{"compound": "Mn2NbAl2GeO9", "space_group": "Cmm2, #35", "system": "O_i", "method": "ML-HSE06", "remark": "further charges may be stable", "(+/0) charge transition level below the CBM [eV]": 2.47}
{"compound": "SrGe(BO3)2", "space_group": "R-3, #148", "method": "ML-r2SCAN", "predicted smallest direct band-gap energy Eg,dir [eV]": 5.63}